Surrogate-model predictions

crystal, system, functional, result
wurtzite GaN, Zr on Ga's site next to interstitial Na, estimated HSE06, "binding energy, neutral complex from neutral partners -0.36 eV"
m-HfO2, complex of Mg substituting for Hf and Na at a Hf site, ML-HSE06, binding energy (positive if they attract) (Mg_Hf(-2) + Na_Hf(-1) → Mg_Hf–Na_Hf(-3)) 0.52 eV